Surrogate-model predictions

estimated r2SCAN+rVV10 run on Ir₃Ge₇ (110) [Im-3m] on top of Co (10-11) [P6₃/mmc] finished: work of separation = 3.42 J/m²
estimated r2SCAN+rVV10 run on ScBO₃ (10-14) [R-3c] on top of TlBiS₂ (10-14) [R-3m] finished: work of separation = 0.53 J/m²
estimated r2SCAN+rVV10 run on WC (10-10) [P-6m2] on top of ErMg (111) [Pm-3m] finished: work of separation = 3.62 J/m²
estimated r2SCAN+rVV10 run on P4mm PbTiO3(100) on P-4m2 InGaAs2(100) [zincblende (110)] finished: work of separation = 0.73 J/m²
estimated r2SCAN+rVV10 run on LaCrO₃ (100) [Pnma] on top of AlGaN₂ (100) [Pmc2₁] [wurtzite (11-20)] finished: work of separation = 2.79 J/m²
estimated r2SCAN+rVV10 run on YH₂ (110) [Fm-3m] on top of Nb (110) [Im-3m] finished: work of separation = 2.03 J/m²
estimated r2SCAN+rVV10 run on WSi₂ (001) with a Na (110) overlayer (remark: this method has passed no lab check, and failed one on pairs that react) finished: work of separation = 1.54 J/m²
estimated r2SCAN+rVV10 run on KPrO₂ (0001) [R-3m] on top of GeTe (111) [Fm-3m] finished: work of separation = 0.48 J/m²
estimated r2SCAN+rVV10 run on Pnnm NiSb2(010) on Fm-3m CoSi2(111) finished: work of separation = 1.44 J/m²
estimated r2SCAN+rVV10 run on YSi (111) with an In (101) overlayer (remark: this method has passed no lab check, and failed one on pairs that react) finished: work of separation = 1.35 J/m²
estimated r2SCAN+rVV10 run on Pnnm Pd2B(110) on P6/mmm YSi2(11-20) finished: work of separation = 2.45 J/m²
estimated r2SCAN+rVV10 run on TaC (100) [Fm-3m] on top of Mo₅Si₃ (100) [I4/mcm] finished: work of separation = 3.42 J/m²
estimated r2SCAN+rVV10 run on LaPt₂ (111) [Fd-3m] on top of NaBiO₃ (0001) [R-3] (remark: this method failed a lab check: work of separation) finished: work of separation = 3.45 J/m²
estimated r2SCAN+rVV10 run on Sr (10-11) [P6₃/mmc] on top of Pd₂Si (10-10) [P-62m] finished: work of separation = 2.19 J/m²
estimated r2SCAN+rVV10 run on Ti₂InN (0001) [P6₃/mmc] on top of MnS (100) [Fm-3m] (remark: this method failed a lab check: work of separation) finished: work of separation = 2.7 J/m²
estimated r2SCAN+rVV10 run on V(110) on Mo-ended Mo3Si(001) (A15 structure) (remark: this method has passed no lab check, and failed one on pairs that react) finished: work of separation = 5.16 J/m²
estimated r2SCAN+rVV10 run on PdCoO₂ (01-12) [R-3m] on top of BaBiO₃ (10-1) [C2/m] (remark: this method failed a lab check: work of separation) finished: work of separation = 1.53 J/m²
estimated r2SCAN+rVV10 run on TaB (111) [Cmcm] on top of AgGaTe₂ (110) [I-42d] (remark: this method failed a lab check: work of separation) finished: work of separation = 1.73 J/m²
estimated r2SCAN+rVV10 run on Ag (110) [Fm-3m] on top of AgScO₂ (0001) [R-3m] (remark: this method failed a lab check: work of separation) finished: work of separation = 1.71 J/m²
estimated r2SCAN+rVV10 run on P63/mmc Os(0001) on Pm-3m LaB6(111) finished: work of separation = 3.42 J/m²
estimated r2SCAN+rVV10 run on TaB₂ (10-11) [P6/mmm] on top of Nb₄N₅ (100) [I4/m] finished: work of separation = 2 J/m²
estimated r2SCAN+rVV10 run on TaTe₄ (100) [P4/mcc] on top of TiP₂S₆ (110) [Fdd2] (remark: this method failed a lab check: work of separation) finished: work of separation = 0.29 J/m²
estimated r2SCAN+rVV10 run on Fm-3m NaCl(100) on I-4 ZnGa2Se4(100) finished: work of separation = 0.16 J/m²
estimated r2SCAN+rVV10 run on TlInS₂ (0001) [P6₃/mmc] on top of Pr₂O₂S (0001) [P-3m1] finished: work of separation = 0.32 J/m²
estimated r2SCAN+rVV10 run on Ru₅Si₃ (100) [Pbam] on top of W (110) [Im-3m] finished: work of separation = 5.55 J/m²
estimated r2SCAN+rVV10 run on TiAl₃ (101) [I4/mmm] on top of FeAl₆ (001) [Cmcm] finished: work of separation = 3.24 J/m²
estimated r2SCAN+rVV10 run on Mo₂N (101) [I4₁/amd] on top of BeO (11-20) [P6₃mc] (remark: this method failed a lab check: work of separation) finished: work of separation = 1.33 J/m²
estimated r2SCAN+rVV10 run on Ta (110) [Im-3m] on top of Mg (10-11) [P6₃/mmc] finished: work of separation = 2.58 J/m²
estimated r2SCAN+rVV10 run on YB₂ (10-11) [P6/mmm] on top of Au (110) [Fm-3m] finished: work of separation = 2.77 J/m²
estimated r2SCAN+rVV10 run on P-3m1 Co2AlSi2(11-20) on Pnma SrSnO3(001) (remark: this method failed a lab check: work of separation) finished: work of separation = 1.88 J/m²
estimated r2SCAN+rVV10 run on YOF (0001) [R-3m] on top of Cu₂CdGeS₄ (010) [Pmn2₁] finished: work of separation = 0.39 J/m²
estimated r2SCAN+rVV10 run on CuAl (001) [C2/m] on top of AlInAs₂ (100) [P-4m2] [zincblende (110)] (remark: this method failed a lab check: work of separation) finished: work of separation = 1.72 J/m²